Surrogate-model predictions:

ordered Ni$_3$In$_{0.2}$Al$_{0.8}$ (space group P4/mmm) by ML-r2SCAN → free-carrier plasma frequency 3.67 eV
Ba2IrO3 (space group Immm) by ML-r2SCAN → free-carrier plasma frequency 3.21 eV
scandium rhodium silicide (Sc$_2$RhSi$_2$) (space group C2/m) by ML-r2SCAN → free-carrier plasma frequency 2.63 eV
intermetallic Cu$_3$Fe$_3$In (space group Amm2) by ML-r2SCAN, from the Fermi surface → direction-averaged plasma frequency 5.42 eV